Properties predicted by machine learning

Calculations on a (010)-oriented Ge2O3F2 surface (P-1, No. 2) (from the bulk band edges) with ML-r2SCAN+rVV10 yield a conduction band minimum below the vacuum level of 6.20 eV.
With ML-HSE06 hybrid DFT, we obtain for a (0001)-oriented AlTm3O6 surface (R-3, No. 148) (from the bulk band edges) (remark: 4f levels left out) a conduction band minimum below the vacuum level of -0.20 eV.
Calculations on a (100)-oriented YLiTe2O8 surface (P2/c, No. 13) (from the bulk band edges) with ML-r2SCAN meta-GGA yield a conduction band minimum below the vacuum level of 4.68 eV.
Calculations on the (110) surface of InPO4 (I41/a) (from the bulk band edges) with ML-HSE06 hybrid DFT yield a conduction band minimum below the vacuum level of 4.60 eV.
Calculations on a (102)-oriented C7H6CuMo2B4O7 surface (P-1, No. 2) (from the bulk band edges) with ML-HSE06 hybrid DFT yield a conduction band minimum below the vacuum level of 3.99 eV.
With ML-r2SCAN+rVV10, we obtain for a (0001)-oriented SnAg2GeTe2Se3 surface (R3, No. 146) (from the bulk band edges) a conduction band minimum below the vacuum level of 4.89 eV.
Calculations on a (001)-oriented double perovskite strontium magnesium molybdate surface (I4/m, No. 87) (from the bulk band edges) with ML-HSE06 hybrid DFT yield a conduction band minimum below the vacuum level of 2.22 eV.
With ML-r2SCAN meta-GGA, we obtain for a (11-1)-oriented Mo4Rb5AsO16 surface (P-1, No. 2) (from the bulk band edges) a conduction band minimum below the vacuum level of 2.14 eV.
With ML-r2SCAN+rVV10, we obtain for a (010)-oriented CuLaCa4BaSb4Te13 surface (Pc, No. 7) (from the bulk band edges) a conduction band minimum below the vacuum level of 3.99 eV.
Calculations on the (10-11) face of FeGaO3 (gallium ferrite) (R-3, No. 148) (from the bulk band edges) with ML-r2SCAN+U yield a conduction band minimum below the vacuum level of 4.76 eV.
With ML-r2SCAN+U, we obtain for the (101) face of MoOF3 (molybdenum oxytrifluoride) (P212121, No. 19) (from the bulk band edges) a conduction band minimum below the vacuum level of 6.42 eV.
Calculations on the (10-10) surface of Sr3Hf3V2O13 (P-3m1) (from the bulk band edges) with ML-r2SCAN meta-GGA yield a conduction band minimum below the vacuum level of 4.00 eV.
Calculations on the (10-10) surface of Fe(ClO3)3 (P63) (from the bulk band edges) with ML-r2SCAN meta-GGA yield a conduction band minimum below the vacuum level of 6.59 eV.
Calculations on a (110)-oriented MoSn2O6 surface (C2/c, No. 15) (from the bulk band edges) with ML-r2SCAN+U yield a conduction band minimum below the vacuum level of 5.01 eV.
With ML-HSE06 hybrid DFT, we obtain for a (110)-oriented SnScO2F surface (P4mm, No. 99) (from the bulk band edges) a conduction band minimum below the vacuum level of 2.53 eV.
Calculations on a (100)-oriented Be2Zr4CaO11 surface (Pm-3m, No. 221) (from the bulk band edges) with ML-HSE06 hybrid DFT yield a conduction band minimum below the vacuum level of 1.97 eV.
Calculations on a (011)-oriented Y7AcO12 surface (I212121, No. 24) (from the bulk band edges) with ML-r2SCAN meta-GGA yield a conduction band minimum below the vacuum level of 0.81 eV.
Calculations on a (311)-oriented spinel Rh2MnO4 surface (from the bulk band edges) with ML-HSE06 hybrid DFT yield a conduction band minimum below the vacuum level of 2.88 eV.
Calculations on a (0001)-oriented Gd2Cs3Si2IO8 surface (R-3m, No. 166) (from the bulk band edges) with ML-r2SCAN meta-GGA yield a conduction band minimum below the vacuum level of 0.18 eV.
Calculations on the (110) face of CeS2 (cerium disulfide) (Fm-3m, No. 225) (from the bulk band edges) with ML-r2SCAN meta-GGA yield a conduction band minimum below the vacuum level of 4.83 eV.
Calculations on the (20-1) face of Gd2SiO5 (gadolinium oxyorthosilicate) (C2/c, No. 15) (from the bulk band edges) with ML-HSE06 hybrid DFT yield a conduction band minimum below the vacuum level of 0.93 eV.
With ML-HSE06 hybrid DFT, we obtain for the (10-1) face of BaAl2Si2O8 (barium aluminosilicate) (P-1, No. 2) (from the bulk band edges) a conduction band minimum below the vacuum level of 1.56 eV.
With ML-HSE06 hybrid DFT, we obtain for a (116)-oriented chalcopyrite MgGeSb2 surface (from the bulk band edges) a conduction band minimum below the vacuum level of 3.77 eV.
With ML-r2SCAN meta-GGA, we obtain for the (001) surface of CuSiSe2 (I-42d) (from the bulk band edges) a conduction band minimum below the vacuum level of 4.04 eV.
Calculations on a (110)-oriented Au2SnSiTe4 surface (Cm, No. 8) (from the bulk band edges) with ML-r2SCAN+rVV10 yield a conduction band minimum below the vacuum level of 4.38 eV.
Calculations on a (104)-oriented Al4Ge5 surface (P-4c2, No. 116) (from the bulk band edges) with ML-r2SCAN meta-GGA yield a conduction band minimum below the vacuum level of 4.17 eV.
With ML-r2SCAN+U, we obtain for the (10-1) surface of NaBeCl4 (P21/c) (from the bulk band edges) a conduction band minimum below the vacuum level of 4.56 eV.
Calculations on a (01-12)-oriented WSrRa2O6 surface (R-3, No. 148) (from the bulk band edges) with ML-r2SCAN meta-GGA yield a conduction band minimum below the vacuum level of 1.36 eV.
Calculations on the (10-1) surface of YO(OH) (P21/m) (from the bulk band edges) with ML-HSE06 hybrid DFT yield a conduction band minimum below the vacuum level of 0.63 eV.
With ML-HSE06 hybrid DFT, we obtain for a (100)-oriented HgSrH4 surface (Cmcm, No. 63) (from the bulk band edges) a conduction band minimum below the vacuum level of 2.27 eV.
With ML-r2SCAN meta-GGA, we obtain for a (101)-oriented BaSi2OsH8 surface (P42/mmc, No. 131) (from the bulk band edges) a conduction band minimum below the vacuum level of 2.52 eV.
Calculations on a (010)-oriented CuYBaSe3 surface (Cmcm, No. 63) (from the bulk band edges) with ML-HSE06 hybrid DFT yield a conduction band minimum below the vacuum level of 1.03 eV.